# Estimates from a network trained on simulations for real and hypothetical materials (not first-principles results)

ML-r²SCAN run on Ta4AgB6Ru5W [C2/m, No. 12] finished: reflectance (550 nm) = 54.3 %
ML-r²SCAN run on Li3AlGa3Fe7O18 [P-1, No. 2] finished: predicted gap slope with log volume = 1.44 eV